orthorhombic Al4CrSi2 (space group Cmcm)
functional: ML-r2SCAN
resistivity times mean free path along best axis: 18.4 ×10⁻¹⁶ Ω m²

Sr3Ga7Ge12Pd9Pt (space group P4/mmm)
functional: ML-r2SCAN
density: 7.76 g/cm³

tetragonal NPaSe (space group P4/nmm)
functional: ML-HSE06
predicted least direct gap with spin-orbit coupling: 0.61 eV

cubic HfO2(110) with a rhombohedral PtTe(0001) overlayer
functional: ML-r2SCAN+rVV10 with HSE06 band edges
remark: this method failed a lab check
hole barrier: 1.88 eV

triclinic AsBiNiO5 (space group P-1)
functional: ML-r2SCAN
density: 6.78 g/cm³

Al3Sc(111) on NiSi(011) (MnP structure)
functional: ML-r2SCAN+rVV10
remark: this method failed a lab check
contact angle: 44 degrees

orthorhombic Hf4Ni3Rh (space group Pmmm)
functional: ML-r2SCAN
bulk over shear modulus: 3.79

trigonal AcAs2Li2Rb (space group P-3m1)
functional: ML-r2SCAN+rVV10
hole mass (in the ab plane): 0.71 m_e

monoclinic Al3Cl20PdRh3 (space group C2)
functional: ML-r2SCAN shifted to the HSE06 gap+SOC
efficiency of an ideal solar cell 0.5 μm thick by direct absorption: 14.7 %

Na2Zn(AsO4)(OH) (space group P21/c), at 300 K
functional: ML-r2SCAN
frequency below which heat is carried (50%): 44.2 cm-1

Ti3Cr2Cu3Mo4 (space group I-4m2)
functional: ML-r2SCAN
bulk over shear modulus: 2.29

rhombohedral CrGaSe8Ti3 (space group R3m)
functional: ML-r2SCAN
volume: 22.2 Å³ per atom